Machine-learning estimates.

SiCu2Zn3 (space group P6/mmm) was studied in ML-DFT (r2SCAN), where its K_0 equals 117 GPa. Within ML-DFT (r2SCAN), monoclinic Hf4Ti4CoAu3 (space group C2/c) is found to have a K_0 of 145 GPa. Within ML-DFT (r2SCAN), monoclinic Ca4Ta2O9 (space group P21/c) is found to have a K_0 of 140 GPa. tetragonal Hf3ScPt2 (space group P4mm) was studied in ML-DFT (r2SCAN), where its K_0 equals 144 GPa. trigonal HfSeS (space group P3m1) was studied in ML-r2SCAN+rVV10, where its K_0 equals 36 GPa. rhombohedral ordered Rb1.75Na0.25Ni2Cr3O12 (space group R3) was studied in ML-r2SCAN+U, where its K_0 equals 51 GPa. orthorhombic Ta2Ni3Si4 (space group Cmce) was studied in ML-DFT (r2SCAN), where its K_0 equals 219 GPa. Within ML-r2SCAN+rVV10, cubic Ti3CuO (space group Pm-3m) is found to have a K_0 of 174 GPa. CoSbP (space group Pm) was studied in ML-DFT (r2SCAN), where its K_0 equals 136 GPa. rhombohedral Cr3FeGe4 (space group R3) was studied in ML-DFT (r2SCAN), where its K_0 equals 89 GPa. Within ML-DFT-LDA, cubic MgAu (space group Pm-3m) is found to have a K_0 of 102 GPa. tetragonal Mg2Ag8As (space group P4/mmm) was studied in ML-DFT (r2SCAN), where its K_0 equals 86 GPa. Within ML-DFT (r2SCAN), monoclinic SrPPb (space group C2/m) is found to have a K_0 of 35 GPa. orthorhombic Li2Pt5Ga (space group Pbam) was studied in ML-DFT (r2SCAN), where its K_0 equals 178 GPa. monoclinic Sr3LaZr2Ti2Os8 (space group Cm) was studied in ML-r2SCAN+rVV10, where its K_0 equals 103 GPa. Within ML-r2SCAN+rVV10, orthorhombic Sc4HgTe2 (space group Cmcm) is found to have a K_0 of 75 GPa. Within ML-DFT (r2SCAN), tetragonal Hf5MgNb2C2N6 (space group I-4) is found to have a K_0 of 265 GPa. triclinic Ni8AlB15O32 (space group P1) was studied in ML-r2SCAN+U, where its K_0 equals 209 GPa. Within ML-DFT (r2SCAN), monoclinic Na3NiAlSnO6 (space group C2) is found to have a K_0 of 129 GPa. Within ML-DFT (r2SCAN), Mg3TlN3 (space group Cc) is found to have a K_0 of 111 GPa. hexagonal Y3S4 (space group P63mc) was studied in ML-r2SCAN+rVV10, where its K_0 equals 73 GPa. trigonal ordered CsK1.5Rb0.5HoP2O8 (space group P-3m1) was studied in ML-DFT (r2SCAN), where its K_0 equals 63 GPa. Within ML-r2SCAN+rVV10, tetragonal Ag2BeSiO4 (space group I-4) is found to have a K_0 of 150 GPa. cubic Mo24InGe7 (space group Im-3) was studied in ML-DFT (r2SCAN), where its K_0 equals 249 GPa.